According to ML-r2SCAN, amorphous SiO2/HfO2 with an oxide layer of 75% Zr and 25% Ce (remark: a learned potential made the glass; this method failed a lab check; the HfO2 is largely crystalline) has a threshold shift of -0.294 V.
According to ML-r2SCAN, an amorphous SiO2/HfO2 stack with an oxide layer whose cations are 50% silver and 50% vanadium (remark: a learned potential made the glass; this method failed a lab check; the HfO2 is largely crystalline) has a threshold shift of -0.616 V.
According to ML-r2SCAN, an amorphous SiO2–HfO2 dielectric stack incorporating an interlayer of thulium oxide (remark: a learned potential made the glass; this method failed a lab check; the HfO2 is largely crystalline) has a threshold shift of -0.244 V.
At the ML-r2SCAN level, an amorphous SiO2/HfO2 stack with an oxide layer whose cations are 75% yttrium and 25% polonium (remark: a learned potential made the glass; this method failed a lab check; the HfO2 is largely crystalline) shows a threshold shift of -0.684 V.
At the ML-r2SCAN level, an amorphous SiO2/HfO2 stack with an oxide layer whose cations are 75% lutetium and 25% yttrium (remark: a learned potential made the glass; this method failed a lab check; the HfO2 is largely crystalline) shows a threshold shift of -0.270 V.
According to ML-r2SCAN, an amorphous SiO2/HfO2 stack with an oxide layer whose cations are 75% neodymium and 25% yttrium (remark: a learned potential made the glass; this method failed a lab check; the HfO2 is largely crystalline) has a threshold shift of -0.545 V.
At the ML-r2SCAN level, an amorphous SiO2/HfO2 stack with an oxide layer whose cations are 75% tin and 25% tungsten (remark: a learned potential made the glass; this method failed a lab check; the HfO2 is largely crystalline) shows a threshold shift of -0.129 V.
According to ML-r2SCAN, an amorphous SiO2/HfO2 stack with an oxide layer whose cations are 50% gadolinium and 50% indium (remark: a learned potential made the glass; this method failed a lab check; the HfO2 is largely crystalline) has a threshold shift of -0.289 V.
According to ML-r2SCAN, an amorphous SiO2/HfO2 stack with an oxide layer whose cations are 75% polonium and 25% sodium (remark: a learned potential made the glass; this method failed a lab check; the HfO2 is largely crystalline) has a threshold shift of -1.040 V.
According to ML-r2SCAN, amorphous SiO2/HfO2 with an oxide layer of 75% Li and 25% Tl (remark: a learned potential made the glass; this method failed a lab check; the HfO2 is largely crystalline) has a threshold shift of -1.044 V.
At the ML-r2SCAN level, a-SiO2/a-HfO2 (Sn oxide layer, 10.9×10¹⁴ cations cm⁻²) (remark: a learned potential made the glass; this method failed a lab check; the HfO2 is largely crystalline) shows a threshold shift of -0.016 V.
At the ML-r2SCAN level, an amorphous SiO2/HfO2 stack with an oxide layer whose cations are 75% aluminum and 25% lanthanum (remark: a learned potential made the glass; this method failed a lab check; the HfO2 is largely crystalline) shows a threshold shift of -0.162 V.